Machine-learning estimates, not calculations

formula	space group	system	functional	result
zinc-blende ZnSe	-	nearest-neighbour configuration of Sc on the Zn sublattice and the Li_Zn substitutional defect	ML-HSE06	binding energy (positive if they attract) (between neutral defects) 2.84 eV
hafnon, HfSiO4	-	interstitial C next to interstitial Cl	ML-estimated HSE06	neutral-state association energy 1.73 eV
silicon	-	Al-on-Si substitution next to the Au-on-Si substitution	ML-estimated HSE06	reaction energy gain for Al_Si(-1) + Au_Si(0) → Al_Si–Au_Si(-1) 0.71 eV
α-quartz SiO2	-	Be on Si's site next to C on Si's site	surrogate HSE06	binding energy (positive if they attract) (between neutral defects) 1.17 eV
bixbyite In2O3	-	vacant oxygen site beside oxygen on the indium site	ML-estimated HSE06	energy lowering upon pairing, O_In(+1) + v_O(+2) → O_In–v_O(+3) 0.62 eV
baddeleyite-type HfO2	-	complex of a beryllium atom occupying a hafnium site and yttrium in place of one hafnium atom	ML-HSE06	fixed-charge binding energy (q = +2) 1.32 eV
4H-SiC	-	Ge_Si substitutional defect next to one Br atom in place of a host C atom	estimated HSE06	reaction energy gain for Br_C(0) + Ge_Si(0) → Br_C–Ge_Si(0) 0.09 eV
wurtzite GaN	-	extra, interstitial K atom beside S on the N site	ML-HSE06	neutral complex dissociation energy -0.45 eV
crystalline InGaZnO4, with Ga and Zn ordered in rows	-	one F atom in place of a host O atom in the first coordination shell of Zr occupying one Ga site	ML-estimated HSE06	neutral-state association energy -0.3 eV
baddeleyite (ZrO2)	-	Lu-on-Zr substitution and Ge substituting for Zr side by side	ML-estimated HSE06	complex binding energy with E_F at the conduction band's bottom -0.23 eV
c-BAs	-	substitutional C on the As sublattice paired with interstitial O	surrogate HSE06	equilibrium binding energy at the valence band's top 0.71 eV
zinc-blende GaP	F-43m	Mn interstitial beside substitutional Al on the Ga sublattice	surrogate HSE06	pair binding energy (Al_Ga(0) + Mn_i(+1) → Al_Ga–Mn_i(+1)) 0.16 eV
2H-WSe2	-	nearest-neighbour pair of a single Sn atom replacing W and interstitial Cr	ML-predicted HSE06	binding energy (Fermi level at the valence band's top) 0.82 eV
zinc-blende SiGe	-	B at a site normally held by Ge paired with interstitial C at nearest-neighbour distance, an ordered alloy	ML-HSE06	energy lowering upon pairing, B_Ge(-1) + C_i(+1) → B_Ge–C_i(0) 1.36 eV
hexagonal La2O3	-	N_O-Li_i pair	estimated HSE06	binding energy in the neutral charge state 3.05 eV
2H-AlN	-	O atom at an interstitial site beside C on the N site	surrogate HSE06	complex binding energy for total charge +5 3.32 eV
zinc-blende GaAs	-	Mo in place of one Ga atom beside an As atom occupying a Ga site	ML-HSE06	neutral binding energy 0.34 eV
orthorhombic Si2N2O	-	substitutional Re on the Si site directly beside Re on the Si sublattice	estimated HSE06	binding energy (positive if they attract) (Re_Si(+1) + Re_Si(+2) → Re_Si–Re_Si(+3)) -1.05 eV
β-Ga2O3	-	C substituting for Ga next to a Cr interstitial	estimated HSE06	equilibrium binding energy at the host's own trapped hole's level 0.07 eV
β-Si3N4	P63/m	C_Si-Ga_Si pair	ML-estimated HSE06	binding energy at E_F = the valence band's top 0.61 eV
zinc-blende InP	-	one La atom in place of a host In atom and an interstitial F atom side by side	estimated HSE06	binding energy (positive if they attract) (Fermi level at the valence band's top) 0.35 eV
BN	F-43m	interstitial Li atom immediately neighbouring Nb occupying one B site	ML-estimated HSE06	energy gain upon Nb_B(+1) + Li_i(+1) → Nb_B–Li_i(+2) 0.02 eV
zircon (ZrSiO4)	-	nearest-neighbor pair of Ni in place of one Si atom and an Ag_Zr substitution	surrogate HSE06	binding energy for Ag_Zr(-1) + Ni_Si(0) → Ag_Zr–Ni_Si(-1) 0.8 eV
quartz-type GeO2	-	H interstitial in the first coordination shell of substitutional Fe on the Ge site	ML-HSE06	binding energy with pair and constituents neutral 3.46 eV